Estimates for ideal, clean interfaces

At the surrogate r2SCAN+rVV10 level, TiAl(110) (P4/mmm)/LuMg(110) (Pm-3m) shows an interface separation energy of 2.39 J/m2. At the surrogate r2SCAN+rVV10 level, the CuZn(110)–K-terminated cubic perovskite-structured KMgF3(001) interface (remark: this method failed a lab check: a work of adhesion's change between two substrates) shows a work of interfacial separation per unit area of 0.28 J/m2. At the surrogate r2SCAN+rVV10 level, Pd3Te2(110) (Cmcm)/Bi(0001) (R-3m) shows an interface separation energy of 0.85 J/m2. At the surrogate r2SCAN+rVV10 level, P21/m TaSe3(001) on Fd-3m Ge(111) (remark: this method failed a lab check: work of separation) shows an interface separation energy of 0.96 J/m2. At the surrogate r2SCAN+rVV10 level, Pnnm CrB4(001) on Fm-3m Li2Se(111) (remark: this method failed a lab check: work of separation) shows an interface separation energy of 0.89 J/m2. According to surrogate r2SCAN+rVV10, Nb3Sn(100) (Pm-3n)/HfO2(010) (Pbca) (remark: this method failed a lab check: work of separation) has an interface separation energy of 2.24 J/m2. At the surrogate r2SCAN+rVV10 level, Pd2Si(0001) (P-62m)/NiSi2(111) (Fm-3m) shows an interface separation energy of 2.99 J/m2. At the surrogate r2SCAN+rVV10 level, Zr2N2S(0001) (P63/mmc)/Li3Sb(111) (Fm-3m) shows an interface separation energy of 0.9 J/m2. At the surrogate r2SCAN+rVV10 level, Sb(0001) (R-3m)/Co2AlSi2(01-11) (P-3m1) shows an interface separation energy of 1.03 J/m2. At the surrogate r2SCAN+rVV10 level, P63/mmc Ti(0001) on Fd-3m Ge(100) (remark: this method failed a lab check: work of separation) shows an interface separation energy of 3.01 J/m2. According to surrogate r2SCAN+rVV10, TiAl3(001) (I4/mmm)/Nb3Sn(100) (Pm-3n) has an interface separation energy of 3.61 J/m2. According to surrogate r2SCAN+rVV10, YbSi2(11-20) (P6/mmm)/CaAgAs(0001) (P-62m) (remark: this method failed a lab check: work of separation) has an interface separation energy of 1 J/m2. According to surrogate r2SCAN+rVV10, Ir4Si5(001) (P21/m)/SiTe2(01-11) (P-3m1) has an interface separation energy of 1.62 J/m2. At the surrogate r2SCAN+rVV10 level, Cs(110) (Im-3m)/TiRe(110) (Pm-3m) shows an interface separation energy of 1.01 J/m2. At the surrogate r2SCAN+rVV10 level, Ca(111) (Fm-3m)/Ba3MgNb2O9(11-20) (P-3m1) (remark: this method failed a lab check: work of separation) shows an interface separation energy of 1.49 J/m2. According to surrogate r2SCAN+rVV10, Pm-3m RuAl(110) on P63/mmc Ta2AlC(0001) has an interface separation energy of 5.57 J/m2.